| Formula | Space group | Theory | Clamped-ion dielectric permittivity ε(∞) |
|---|---|---|---|
| ordered BaHf0.25Ti0.75O3 | R-3m, rhombohedral | ML-HSE06 hybrid DFT | 4.7 |